Machine-learning estimates, not calculations

surrogate r2SCAN+rVV10 run on yttrium dihydride (111) grown on YAg(111) finished: work of separation W_sep = 1.5 J/m2
surrogate r2SCAN+rVV10 run on I4/mmm Ba4Sb2O(001) on Fd-3m Si(100) finished: work of separation W_sep = 1.2 J/m2
surrogate r2SCAN+rVV10 run on Fm-3m Cu(111) on P4/nmm CaHBr(001) (remark: this method failed a lab check: work of separation) finished: work of separation W_sep = 0.3 J/m2
surrogate r2SCAN+rVV10 run on Fd-3m Ti2C(100) on R-3m Y2C(0001) finished: work of separation W_sep = 2.3 J/m2
surrogate r2SCAN+rVV10 run on diiridium phosphide (110) grown on magnesium silicon nitride (100) (remark: this method failed a lab check: work of separation) finished: work of separation W_sep = 2.1 J/m2
surrogate r2SCAN+rVV10 run on molybdenum phosphide (10-10) grown on VIr3(110) finished: work of separation W_sep = 4.2 J/m2
surrogate r2SCAN+rVV10 run on scandium(0001)/rock salt-type tantalum nitride (001) interface (remark: this method has passed no lab check, and failed one on pairs that react) finished: work of separation W_sep = 3.2 J/m2
surrogate r2SCAN+rVV10 run on silver(111)/yttrium tantalate (010) interface (remark: this method failed a lab check: a work of adhesion's change between two substrates) finished: work of separation W_sep = 0.6 J/m2
surrogate r2SCAN+rVV10 run on P6/mmm LaZn5(0001) on Fm-3m Mg2Si(111) (remark: this method failed a lab check: work of separation) finished: work of separation W_sep = 1.3 J/m2
surrogate r2SCAN+rVV10 run on thallium chloride (110) grown on lead(II) oxide (100) finished: work of separation W_sep = 0.3 J/m2
surrogate r2SCAN+rVV10 run on dinickel silicide (001) grown on PdHg(111) finished: work of separation W_sep = 3.2 J/m2
surrogate r2SCAN+rVV10 run on rubidium sulfide (111) grown on hafnium triselenide (001) finished: work of separation W_sep = 0.3 J/m2